# Machine-learning estimates for known or invented materials (not calculations)

ML-r2SCAN+rVV10 run on R-3m Ba3P2O8(0001) on Fm-3m Co2FeSi(100), fit 3 (remark: this method failed a lab check) finished: work of separation per unit area = 0.85 J/m^2
ML-r2SCAN+rVV10 with HSE06 band edges run on orthorhombic perovskite YScO3(110) with an emplectite BiCuS2(001) overlayer finished: valence band offset E_v(film) − E_v(substrate) = 1.53 eV
ML-r2SCAN+rVV10 run on C10H20O2 (space group P21, #4) finished: m_e* = 2.75 m₀
ML-r2SCAN+rVV10 with HSE06 band edges run on orthorhombic SrGd2O4(001) with a tetragonal ZnF2(110) overlayer (remark: 4f levels left out) finished: valence band offset E_v(film) − E_v(substrate) = -2.38 eV
ML-r2SCAN with HSE06 band edges run on Hf2Si/O-terminated diamond(001) Schottky junction (remark: this method failed a lab check) finished: E_c − E_F at the interface = 2.88 eV
ML-r2SCAN with hybrid band edges run on a-Ti0.8Si0.2O1.2/GaN gate stack (remark: a learned potential made the glass; this method failed a lab check) finished: electron tunneling barrier = 1.01 eV
ML-HSE06 run on NbBr3Cl (space group C2/m, #12), (0 0 1) slab, from the bulk band edges finished: ionization potential = 6.95 eV
ML-r2SCAN run on CaMn2Ge2 (space group I4/mmm, #139), (1 0 1) slab finished: vacuum work function = 3.23 eV
ML-r2SCAN run on ordered Hf0.125Zr0.875O2 (space group R3m, #160), (0001) slab, from the bulk band edges finished: ionization potential = 7.39 eV
ML-HSE06+SOC run on In0.0625Al0.5625Ga0.375As/In0.5625Al0.375Ga0.0625P on GaAs(001) (remark: this method failed a lab check) finished: valence band offset E_v(first layer) − E_v(second layer) = 0.39 eV
ML-r2SCAN run on Fe (space group P63/mmc), dilute Mg solute finished: enthalpy of solution from the pure element = 0.91 eV
ML-r2SCAN run on SrTh3BeO8 (space group P1, #1), (1 0 -1) slab finished: surface formation energy = 1.04 J/m^2
an ML model of the study of adsorption in HSE06 (starting from r2SCAN's structures) run on Hf2TaMoC4 (space group R-3m), (12-32) surface finished: energy of nitrogen adsorption with the Heyd–Scuseria–Ernzerhof (HSE06) functional = -0.47 eV
ML-PBEsol run on La4BiTe2Se (space group P4/mmm, #123) finished: compression modulus = 61 GPa
ML-HSE06 run on SrCl2 (space group Pnnm, #58) finished: ε_∞ = 2.58
ML-r2SCAN with HSE06 band edges run on RbZn2(HPO4)(PO4) (space group P-1, #2), F replacing O (F_O), defect formation energy minimized over growth conditions (remark: further charges may be stable) finished: defect formation energy with E_F halfway between the VBM and CBM = 1.28 eV
ML-r2SCAN+rVV10 run on Pd(111) deposited on KCl(110) (rock salt structure) (remark: this method failed a lab check) finished: interface separation energy = 0.61 J/m^2
ML-r2SCAN+U run on GaTi3O8 (space group P-4m2, #115) finished: shear modulus = 54 GPa
ML-r2SCAN run on Zr6AlSn2 (space group P-62m, #189) finished: E_f = -0.50 eV/atom
ML-r2SCAN+U run on TaV3O10 (space group P4, #75) finished: E_f = -2.51 eV/atom
ML-r2SCAN+rVV10 with HSE06 band edges run on ordered Mg0.5Hg0.5Te (space group I-42d, #122), N replacing Te (N_Te), defect formation energy minimized over growth conditions (remark: further charges may be stable) finished: defect formation energy with E_F halfway between the VBM and CBM = 2.85 eV
ML-r2SCAN+rVV10 run on AgAl3As2Se2 (space group P-4m2, #115), 300 K finished: κ_L (isotopically pure) = 2.54 W/m·K
ML-r2SCAN+rVV10 run on Zn2AcNi (space group P4/nmm), neutral Ni vacancy, Ni-rich finished: energy of formation = 0.65 eV
an ML model of a learned potential run on amorphous Mg54Si40V6 oxynitride with 8% N finished: density = 2.81 g cm⁻³